A fitted model's guesses for possibly hypothetical materials (not first-principles results)

We ran ML-r2SCAN on an amorphous SiO2–HfO2 dielectric stack incorporating a layer of Ge–Sm–O with cation fractions of 75% Ge and 25% Sm (remark: a learned potential made the glass; this method failed a lab check; the HfO2 is largely crystalline) and found that its threshold shift is -0.17 V. When R-3m PtCoO2(0001) on I4/mmm Ca2ZnN2(001) is calculated with ML-r2SCAN+rVV10 with HSE06 band edges (remark: this method failed a lab check), the electron barrier is 0.8 eV. We ran ML-r2SCAN on HfVMn4 (R3m) and found that its bulk modulus is 79 GPa. We ran ML-r2SCAN on V_Ti^0 in TiWO4 (C2/c) (Ti-rich) and found that its formation energy is 4.3 eV. When Ni3Sc on top of a-Al2O3, with 2 O/nm² at the interface is calculated with ML-r2SCAN (remark: a learned potential made the glass; this method failed a lab check), the effective work function is 4.1 eV. When V_O in C2H7CuNO6P2 (P2_1/c) is calculated with an ML model of the study of a defect (r2SCAN, against HSE06's band edges) (remark: further charges may be stable), the defect's formation energy in mid-gap, under the growth that favours it is 1.7 eV. We ran ML-r2SCAN on SrC3 (C2/m) and found that its mean linear thermal expansion at 300 K is 13 ppm/K. When O vacancy in Sr3Pb2O7 (Cmc21) is calculated with ML-r2SCAN with HSE06 band edges (remark: further charges may be stable), the transition level above valence band (+1/0) is 1.9 eV. We ran ML-r2SCAN with hybrid band edges on the a-Ti0.6Al0.4O1.8/Si interface (remark: a learned potential made the glass; this method failed a lab check) and found that its electron barrier is 0.3 eV. We ran ML-r2SCAN on the (103) surface of OsIr2 (P4/mmm) and found that its adsorption energy of H by r2SCAN is -0.6 eV. When the Zr5Te6(10-11) [P-3m1]/InP(110) [F-43m] interface is calculated with ML-r2SCAN+rVV10 (remark: this method failed a lab check), the work of separation is 0.7 J/m². When EuLu2O4Br (P4/mmm) (at 300 K) is calculated with ML-r2SCAN, the isotopically pure lattice thermal conductivity is 8 W/(m K).